- Mg2HgBe2Se5 (C2): ML-HSE06 estimated band gap 2.89 eV
- Pt3Sn(111) on MoO3(100) (molybdite structure): ML-r2SCAN+rVV10 with HSE06 band edges electron barrier 0.40 eV
- CuInNbS4 (Imma): ML-r2SCAN shear modulus 32.2 GPa
- K4Mg2Te2S (Pbcn): ML-HSE06 estimated band gap 1.48 eV
- YGe on an O-terminated diamond(111) substrate: ML-r2SCAN with HSE06 band edges (remark: this method failed a lab check) electron barrier 4.03 eV
- Ag(001) on NaTaO3(001) (orthorhombic perovskite structure): ML-r2SCAN+rVV10 with HSE06 band edges electron barrier 0.21 eV
- ZrN(100)–monolayer MoTe2 interface: ML-r2SCAN+rVV10 with HSE06 band edges (remark: this method failed a lab check) electron barrier 0.40 eV
- CdIn2Po4Xe3 (I-4): ML-r2SCAN+rVV10 hole mass 0.67 m_e
- Si12H10ClF3O3 (P1): ML-r2SCAN+rVV10 mean electron effective mass 1.65 electron masses
- Sb(01-12)–monolayer GeS interface: ML-r2SCAN+rVV10 unrelaxed work of separation 0.40 J/m²
- Cs2Na9Ni3Rh15S34 (P21): ML-r2SCAN+D4 mean lattice thermal conductivity with one isotope of each element at 300 K by the Boltzmann equation in r2SCAN 1.71 W/(m K)
- crystalline Ir3RuN4 on amorphous ZrO2: ML-r2SCAN (remark: a learned potential made the glass; this method failed a lab check) effective work function 4.52 eV
- SbO2F (Cc): ML-r2SCAN+rVV10 (remark: without LO-TO splitting) highest zone-center phonon frequency 872 cm⁻¹
- intermetallic Mg9Al (P-62m): ML-r2SCAN formation energy 0.02 eV per atom
- Na2ZnH4 (sodium zinc hydride) (Pnma), (111) slab, from the bulk band edges: ML-r2SCAN ionization potential 5.10 eV
- Bi4InSe7 (bismuth indium selenide) (P-3m1): ML-r2SCAN+rVV10 plasma frequency 1.47 eV